Machine-learning estimates, not calculations

ML-predicted r2SCAN+rVV10 run on tetrapalladium sulfide (110)/aluminum(100) junction finished: work of separation per unit area = 4.76 J/m2
ML-predicted r2SCAN+rVV10 run on boron arsenide (111)B/KYS2(0001) junction finished: work of separation per unit area = 0.39 J/m2
ML-predicted r2SCAN+rVV10 run on Fm-3m Cu(110) on P4/mmm PdHg(101) finished: work of separation per unit area = 2.55 J/m2
ML-predicted r2SCAN+rVV10 run on rubidium auride (110)/silver gallium selenide (110) junction finished: work of separation per unit area = 0.78 J/m2
ML-predicted r2SCAN+rVV10 run on Pbam Bi2Al4O9(100) on Fm-3m NaCl(110) finished: work of separation per unit area = 0.53 J/m2
ML-predicted r2SCAN+rVV10 run on PtSn(10-11)/PtIn2(111) junction finished: work of separation per unit area = 2.08 J/m2
ML-predicted r2SCAN+rVV10 run on vanadium nitride (100)/zirconium disilicide (021) junction finished: work of separation per unit area = 1.45 J/m2
ML-predicted r2SCAN+rVV10 run on Pm-3m LaZn(110) on Im-3m Ir3Ge7(110) finished: work of separation per unit area = 2.65 J/m2
ML-predicted r2SCAN+rVV10 run on calcium(001)/diamond-structured carbon(001) stack (remark: this method failed its lab check) finished: interface separation energy = 2.49 J/m2
ML-predicted r2SCAN+rVV10 run on I4/mcm Hf2Si(211) on R-3m NaInSe2(01-12) (remark: this method failed a lab check: work of separation) finished: work of separation per unit area = 1.8 J/m2
ML-predicted r2SCAN+rVV10 run on bismuth iridate (100)/HfSiS(001) junction finished: work of separation per unit area = 1.15 J/m2
ML-predicted r2SCAN+rVV10 run on xenon(100)/KErTe2(10-11) junction finished: work of separation per unit area = 0.11 J/m2